Crystal  Symmetry  Method  Formation energy [eV per atom]
Pu6SiAg2Pd2Pt4  Fdd2, No. 43  ML-r²SCAN  -0.80
ordered ScHf0.25Zr0.75  Pmn21, No. 31  ML-r²SCAN  0.05
Ru4TiPdGe2  R-3m, No. 166  ML-r²SCAN  -0.39
SrLu3AlSiO9  P21/c  ML-r²SCAN0  -3.62